Surrogate-model predictions for possibly hypothetical materials

ML-r2SCAN meta-GGA run on B2CoIr2V2Y (space group P-4m2, tetragonal) finished: transport spin polarization = 18 %
ML-r2SCAN meta-GGA run on Mn3Nb9Al8V3Rh (space group Cmc21) finished: transport spin polarization = 0 %
ML-r2SCAN meta-GGA run on Sr3NiCu (space group C2/m) finished: transport spin polarization = 0 %
ML-r2SCAN meta-GGA run on YCrV3S8 (space group R3m) finished: transport spin polarization = 100 %